Estimates for ideal, clean interfaces

estimated r2SCAN+rVV10 predicts that orthorhombic Cu$_3$Ge(001) on top of tetragonal Hf$_2$Si(211) has a W$_{sep}$ of 3.3 J m⁻².
estimated r2SCAN+rVV10 predicts that cubic CdF$_2$(111) on top of trigonal Ag$_2$BaS$_2$(0001) has a W$_{sep}$ of 0.48 J m⁻².
estimated r2SCAN+rVV10 predicts that F-43m InSb(110) on Cmce P(010) has a W$_{sep}$ of 0.25 J m⁻².
estimated r2SCAN+rVV10 predicts that Pm-3m ScAl3(111) on Cmcm Ca3VN3(010) (remark: this method failed a lab check: work of separation) has a W$_{sep}$ of 1.34 J m⁻².
estimated r2SCAN+rVV10 gives Pm-3m TmAu(110) on P63/mmc BaNiO3(10-10) (remark: this method failed a lab check: work of separation) a W$_{sep}$ of 3.08 J m⁻².
estimated r2SCAN+rVV10 predicts that I4/mcm W5Si3(101) on Fm-3m LiI(111) (remark: this method failed a lab check: work of separation) has a W$_{sep}$ of 0.83 J m⁻².
estimated r2SCAN+rVV10 gives cubic NaCl(100) on top of orthorhombic GaO$_2$H(100) a W$_{sep}$ of 0.28 J m⁻².
estimated r2SCAN+rVV10 predicts that Fm-3m Rb2PtCl6(110) on Fm-3m TmN(100) has a W$_{sep}$ of 0.47 J m⁻².